ML-r2SCAN meta-GGA gives S dissolved in W at 900 K a free energy of segregation to grain boundaries of -2.87 eV.
ML-HSE06 hybrid DFT gives an O_F center in Sr₂NF (space group Fd-3m) (remark: further charges may be stable) a transition level above valence band (0/-1) of 0.63 eV.
ML-r2SCAN meta-GGA gives RbZnBi (space group P6₃/mmc) a formation energy of -0.39 eV per atom.
ML-r2SCAN meta-GGA gives Ti₁₀Ga₂Fe₄C₅N₅ (space group Pm) a predicted band gap of 0.00 eV.